compound & space group & system & theory & remark & electron affinity (EA) [eV] \\
\hline
(10-17)-oriented O2 Rb1 Sm1 surface & R-3m & from the bulk band edges & ML-DFT (r2SCAN) & 4f levels left out & -0.20 \\
K4Nb2B2Mo8O31 & Cmcm & (001) surface, from the bulk band edges & ML-r²SCAN+U & - & 3.97 \\
(110)-oriented Ca2 N2 Zn1 surface & I4/mmm & from the bulk band edges & ML-DFT (r2SCAN) & - & 2.65 \\
CuTaO2 & R-3m & (01-18) surface, from the bulk band edges & ML-DFT (r2SCAN) & - & 3.50 \\
VAsO4 & Cmcm & (112) surface, from the bulk band edges & ML-hybrid DFT (HSE06) & - & 4.58 \\
Cu2CdSnSe2S2 & Fmm2 & (100) surface, from the bulk band edges & ML-DFT (r2SCAN) & - & 5.20 \\
ScNbO4 & C2/c & (110) surface, from the bulk band edges & ML-hybrid DFT (HSE06) & - & 1.90 \\
(111)-oriented H2 O1 surface & Fm-3m & from the bulk band edges & ML-DFT (r2SCAN) & - & 1.38 \\
(001)-oriented S11 Tl4 V2 surface & P-1 & from the bulk band edges & ML-r²SCAN+rVV10 & - & 4.01 \\
(0001)-oriented Ge1 Na2 O6 Se1 surface & P-31c & from the bulk band edges & ML-hybrid DFT (HSE06) & - & 0.93 \\
(112)-oriented Ag2 Ge1 Te4 Zn1 surface & I-4 & from the bulk band edges & ML-hybrid DFT (HSE06) & - & 4.73 \\
(001)-oriented Ag1 Li1 S4 W1 surface & I-42m & from the bulk band edges & ML-DFT (r2SCAN) & - & 4.40 \\
(111)-oriented Ba2 O4 Sn1 surface & P4$_2$/ncm & from the bulk band edges & ML-DFT (r2SCAN) & - & 0.95 \\
(10-1)-oriented Bi2 Mg1 O4 surface & C2/c & from the bulk band edges & ML-hybrid DFT (HSE06) & - & 2.37 \\
(110)-oriented Ag2 Cd1 Si1 Te4 surface & I-42m & from the bulk band edges & ML-hybrid DFT (HSE06) & - & 4.51 \\
(130)-oriented Cr1 O4 Se1 surface & Cmcm & from the bulk band edges & ML-r²SCAN+U & - & 4.55 \\
(110)-oriented ordered In$_{0.75}$Al$_{0.25}$Sb surface & P-43m & from the bulk band edges & ML-hybrid DFT (HSE06) & - & 4.05 \\
(10-10)-oriented Ba3 Nb2 S9 Sr1 surface & P-3m1 & from the bulk band edges & ML-DFT (r2SCAN) & - & 4.40 \\
Al4SbP3 & P-43m & (100) surface, from the bulk band edges & ML-hybrid DFT (HSE06) & - & 4.36 \\
(101)-oriented Ga2 Ge1 S1 surface & I-42d & from the bulk band edges & ML-hybrid DFT (HSE06) & - & 3.69 \\
Ca2AsN3 & Cmc21 & (100) surface, from the bulk band edges & ML-DFT (r2SCAN) & - & 0.28 \\
(11-20)-oriented S1 V1 surface & P6$_3$/mmc & from the bulk band edges & ML-DFT (r2SCAN) & - & 3.44 \\
(001)-oriented F3 Hf1 Rb1 surface & P-1 & from the bulk band edges & ML-hybrid DFT (HSE06) & - & 1.01 \\
(10-11)-oriented Ca1 Sb2 Zn2 surface & P-3m1 & from the bulk band edges & ML-hybrid DFT (HSE06) & - & 3.47 \\
(111)-oriented Ba1 Cu2 O3 surface & C2/c & from the bulk band edges & ML-hybrid DFT (HSE06) & - & 2.50 \\
(010)-oriented F5 Ga1 Hg1 surface & C222$_1$ & from the bulk band edges & ML-hybrid DFT (HSE06) & - & 6.17 \\
(0001)-oriented Ge3 O8 Sr2 surface & R-3m & from the bulk band edges & ML-DFT (r2SCAN) & - & -0.52 \\
Tl2CS6 & P21/c & (001) surface, from the bulk band edges & ML-r²SCAN+rVV10 & - & 3.62 \\
MgO & P63/mmc & (10-10) surface, from the bulk band edges & ML-DFT (r2SCAN) & - & 1.00 \\
(01-14)-oriented Ca1 S5 Zn4 surface & P3m1 & from the bulk band edges & ML-DFT (r2SCAN) & - & 3.19 \\
BaBi2B4O10 & P-1 & (010) surface, from the bulk band edges & ML-DFT (r2SCAN) & - & 1.85 \\
(021)-oriented Cu2 Ge1 Se2 Zn1 surface & Cmc2$_1$ & from the bulk band edges & ML-hybrid DFT (HSE06) & - & 4.32 \\